Machine-learning estimates, not calculations

{"compound": "C2/m Ni3Sn4(001) on I4/mmm MoSi2(110)", "method": "ML-predicted r2SCAN+rVV10", "ideal work of separation (W_sep) [J/m2]": 2.7}
{"compound": "technetium(10-10) (P6₃/mmc) with a Nb₂Se(001) (C2/m) overlayer", "method": "ML-predicted r2SCAN+rVV10", "ideal work of separation (W_sep) [J/m2]": 2.5}